Machine-learning estimates, not calculations

BAs(110)/AlInAs₂(112) [zincblende (110)] by estimated r2SCAN+rVV10 → ideal work of separation (W_sep) 1.3 J m⁻²
KTaO₃(110)/LiBr(100) by estimated r2SCAN+rVV10 → ideal work of separation (W_sep) 0.5 J m⁻²
Sb₂S₃(100)/HfGeTe₄(010) by estimated r2SCAN+rVV10 → ideal work of separation (W_sep) 0.3 J m⁻²
LiZn(100)/Gd₂BiO₂(001) by estimated r2SCAN+rVV10 → ideal work of separation (W_sep) 1.8 J m⁻²
ZrN(100)/MgBr₂(0001) by estimated r2SCAN+rVV10 (remark: this method failed a lab check: work of separation) → ideal work of separation (W_sep) 0.6 J m⁻²
TbTe(100)/HoRh(110) by estimated r2SCAN+rVV10 → ideal work of separation (W_sep) 1.5 J m⁻²
Be(0001)/Sr-terminated SrHfO₃(010) interface by estimated r2SCAN+rVV10 (remark: this method failed a lab check: a work of adhesion's change between two substrates) → separation work 1 J m⁻²
Ni₃Sn₄(20-1)/Ge(111) by estimated r2SCAN+rVV10 (remark: this method failed a lab check: work of separation) → ideal work of separation (W_sep) 2 J m⁻²
Pm(0001)/Ca₃VN₃(010) by estimated r2SCAN+rVV10 (remark: this method failed a lab check: work of separation) → ideal work of separation (W_sep) 1.4 J m⁻²
tetragonal ZrO₂(100)/BiOBr(001) by estimated r2SCAN+rVV10 → ideal work of separation (W_sep) 0.3 J m⁻²
I4/mmm TiAl3(001) on I4/mcm Mo2B(101) by estimated r2SCAN+rVV10 → ideal work of separation (W_sep) 4.4 J m⁻²
Pm-3m SmRh(100) on F-43m ZnS(100) by estimated r2SCAN+rVV10 (remark: this method failed a lab check: work of separation) → ideal work of separation (W_sep) 2.4 J m⁻²
Pnma PdSi(101) on P213 RhSi(100) by estimated r2SCAN+rVV10 → ideal work of separation (W_sep) 2.3 J m⁻²
P63/mmc AuSn(10-10) on Pmc21 AlInN2(110) [wurtzite (10-10)] by estimated r2SCAN+rVV10 (remark: this method failed a lab check: work of separation) → ideal work of separation (W_sep) 1.6 J m⁻²
AuSn(10-11)/NdOBr(001) by estimated r2SCAN+rVV10 (remark: this method failed a lab check: work of separation) → ideal work of separation (W_sep) 0.3 J m⁻²
Aea2 Si2CN4(100) on F-43m TaRuSb(110) by estimated r2SCAN+rVV10 → ideal work of separation (W_sep) 1.7 J m⁻²